Estimates from a network trained on simulations

Within ML-r2SCAN, a-Al2O3 covered by crystalline ZrAlC2, interfacial oxygen 7 nm⁻² (remark: a learned potential made the glass; this method failed a lab check) is found to have an effective work function of 4.67 eV. Within ML-HSE06, a-SiO2-Al2O3-Ta2O5 (molar ratio 81:11.9:7.1) (remark: a learned potential made the glass) is found to have a predicted gap with tail states of 5.16 eV. Within ML-PBEsol, AsSi in Fm-3m, No. 225 is found to have a shear modulus of 51 GPa. Al in dilute solid solution in Ir in Fm-3m, No. 225 was studied in ML-r2SCAN, where its heat of solution from its element equals -1.69 eV. A Br substitutional on O in GeO8Sn3 in Immm, No. 71 was studied in ML-HSE06 (remark: further charges may be stable), where its transition level above valence band (+1/0) equals 2.86 eV. P-3m1 Nd2O3(0001) on P21/m ZrS3(001) was studied in ML-r2SCAN+rVV10 with HSE06 band edges (remark: 4f levels left out), where its valence offset (film less substrate) equals 0.24 eV. Within ML-r2SCAN with HSE06's shift, a-Al0.73Si0.21Hf0.06O1.13N0.34 (remark: a learned potential made the glass; this method failed a lab check) is found to have a predicted Tauc gap of 5.02 eV. C3Hf3Mo2N2 in P6_3/mmc, No. 194 was studied in ML-r2SCAN, quasi-harmonic to first order, where its mean linear thermal expansion at 300 K by r2SCAN equals 5.6 10⁻⁶/K. a Sb(0001) coating on ZrO2(111) (baddeleyite type) was studied in ML-r2SCAN+rVV10 (remark: this method failed a lab check), where its work of separation equals 0.34 J/m². A Fe substitutional on Li in I6Li2O18Pt in P3, No. 143 was studied in ML-DD-RSH-CAM (remark: further charges may be stable), where its transition level above valence band (0/-1) equals 4.16 eV. Within ML-r2SCAN with HSE06's shift, amorphous Ge18P5Se77 (remark: a learned potential made the glass; this method failed a lab check) is found to have a predicted Tauc gap of 1.70 eV. Within ML-r2SCAN+rVV10, GeNi2Sr in P6_3/mmc, No. 194 is found to have a formation energy of -0.40 eV/atom. A Mn substitutional on Ta in titanite-type AlCaO5Ta was studied in ML-r2SCAN with HSE06 band edges (remark: further charges may be stable), where its transition level above valence band (+1/0) equals 0.84 eV. Within ML-r2SCAN+rVV10, a-Al0.68Sc0.17In0.1Hf0.05O0.61N0.61 (remark: a learned potential made the glass) is found to have a Young's modulus of 168 GPa. Within ML-r2SCAN+rVV10, K3Ac3NpS8 in R-3m is found to have a formation energy of -2.11 eV/atom. Within ML-HSE06, GaNNiO5(100) in C2/m, No. 12 (from the bulk band edges) is found to have an ionization energy of 8.29 eV. W on Be's site in Be3WN4 in P-43m (in the growth that favours it most) was studied in ML-r2SCAN with HSE06 band edges (remark: further charges may be stable), where its formation energy with Fermi level in mid gap equals 3.08 eV. Within ML-r2SCAN+rVV10, the (114) surface of Gd4Ga2S in I4/mmm is found to have a work function of 3.36 eV. Mg2PbSnP4 in I-4 was studied in ML-HSE06, where its predicted band gap equals 1.51 eV. Within ML-HSE06+SOC, the ZnSe/In0.25Ga0.75As0.0625P0.9375 heterojunction, (001) orientation, at the in-plane lattice constant of GaAs (remark: this method failed a lab check) is found to have an electron barrier from the first layer into the second of 0.13 eV. Within ML-HSE06+SOC, the Ga0.625In0.375As/In0.5625Al0.1875Ga0.25As heterojunction, (001) orientation, at the in-plane lattice constant of GaAs0.6875P0.3125 (remark: this method failed a lab check) is found to have a hole barrier from the first layer into the second of 0.06 eV. Hf2Pd2GaSb in I-42d was studied in ML-r2SCAN, where its static dielectric constant equals 22.2. Within ML-r2SCAN+rVV10 with HSE06 band edges, BN(0001) (P6_3/mmc) on top of OsAs2(001) (Pnnm) is found to have a valence offset (film less substrate) of -1.92 eV. A Cu substitutional on Mg in MgO5Sn2 in Cmcm, No. 63 (in the growth that favours it most) was studied in ML-r2SCAN with HSE06 band edges (remark: further charges may be stable), where its formation energy with Fermi level in mid gap equals 0.27 eV. Within ML-r2SCAN, Al6Ni5O14(001) in P2/m, No. 10 is found to have a surface energy of 1.19 J/m2. Within ML-r2SCAN+rVV10 with HSE06 band edges, a Br substitutional on Se in Cd2Se3Zn in Imm2, No. 44 (in the growth that favours it most) (remark: further charges may be stable) is found to have a formation energy with Fermi level in mid gap of -0.10 eV. Ho4CdS2 in Cmcm was studied in ML-r2SCAN+rVV10, where its formation energy equals -1.45 eV/atom. Within ML-r2SCAN, Ag2InLuO4 in Cm, No. 8 is found to have a formation energy of -1.83 eV/atom. HfN6Ta3(012) in P2_1/m, No. 11 was studied in ML-r2SCAN, where its adsorption energy of H2O by r2SCAN equals -1.17 eV. C18NpU7Zr10 in I4mm, No. 107 was studied in ML-r2SCAN, where its formation energy equals -0.67 eV/atom. a-B2O3-Al2O3-SiO2 (molar ratio 30.5:25.8:43.8) was studied in ML-r2SCAN+rVV10 (remark: a learned potential made the glass), where its Young's modulus equals 60 GPa. C10H17NO6(100) in P2_1, No. 4 (from the bulk band edges) was studied in ML-r2SCAN, where its ionization energy equals 5.90 eV.